monoclinic Zr2ScRu2 in C2/c, monoclinic
functional: ML-DFT-PBEsol
shear modulus: 46 GPa

triclinic Na9Sc2InSb6Te6Se12 in P1, triclinic
functional: ML-DFT-r2SCAN
remark: without LO-TO splitting
highest zone-center phonon frequency: 240 cm-1